Compound & Theory & Remark & n-type Schottky barrier [eV] \\
\hline
Ti2AlC/AlGaN2 (0001) Schottky junction & ML-r2SCAN with HSE06 band edges & this method failed a lab check & 1.71 \\
CaAu5 on ZnO(000-1) & ML-r2SCAN with HSE06 band edges & this method failed a lab check & 0.13 \\
Hf4CuSi4 on H-terminated diamond(001) & ML-r2SCAN with HSE06 band edges & this method failed a lab check & 4.86 \\
Sc3CoC4 on 3C-SiC(001) & ML-r2SCAN with HSE06 band edges & this method failed a lab check & 0.27 \\
VGe2/AlN (0001) Schottky junction & ML-r2SCAN with HSE06 band edges & this method failed a lab check & 2.56 \\
AuPb2 on GaN(000-1) & ML-r2SCAN with HSE06 band edges & this method failed a lab check & 2.10 \\
YPd3 on O-terminated diamond(001) & ML-r2SCAN with HSE06 band edges & this method failed a lab check & 3.91 \\
CoAl/AlN (0001) Schottky junction & ML-r2SCAN with HSE06 band edges & this method failed a lab check & 2.61 \\
GdSi/ZnO (000-1) Schottky junction & ML-r2SCAN with HSE06 band edges & this method failed a lab check; 4f levels left out & -0.07 \\
Sr5Ge3/InGaAs2 (001) Schottky junction & ML-r2SCAN with HSE06 band edges & this method failed a lab check & -0.21 \\
ZrCu5/Si (110) Schottky junction, with segregated Y & ML-r2SCAN with HSE06 band edges & this method failed a lab check & 0.33 \\
PdTe2/3C-SiC (100) Schottky junction & ML-r2SCAN with HSE06 band edges & this method failed a lab check & 0.33 \\
RuAl/Si (111) Schottky junction & ML-r2SCAN with HSE06 band edges & this method failed a lab check & 0.64 \\
PtZn/Si (100) Schottky junction & ML-r2SCAN with HSE06 band edges & this method failed a lab check & 0.61 \\
Nb4N5/GaN (000-1) Schottky junction & ML-r2SCAN with HSE06 band edges & this method failed a lab check & 1.05 \\
LaSi/AlN (10-10) Schottky junction & ML-r2SCAN with HSE06 band edges & this method failed a lab check & 2.43 \\
TiRe/ZnTe (001) Schottky junction & ML-r2SCAN with HSE06 band edges & this method failed a lab check & 1.31 \\
ZrNi2Ga/diamond (111) Schottky junction & ML-r2SCAN with HSE06 band edges & this method failed a lab check & 4.11 \\
YTe/β-Ga2O3 (100) Schottky junction & ML-r2SCAN with HSE06 band edges & this method failed a lab check & 0.10 \\
Ti3Rh5 on diamond(001) & ML-r2SCAN with HSE06 band edges & this method failed a lab check & 4.17 \\
MoPt2Si3 on InAs(001) & ML-r2SCAN with HSE06 band edges & this method failed a lab check & -0.35 \\
HfW2 on β-Ga2O3(100) & ML-r2SCAN with HSE06 band edges & this method failed a lab check & 0.23 \\
ScP/GaAs (100) Schottky junction & ML-r2SCAN with HSE06 band edges & this method failed a lab check & 0.67 \\
TaB on AlN(0001) & ML-r2SCAN with HSE06 band edges & this method failed a lab check & 2.75 \\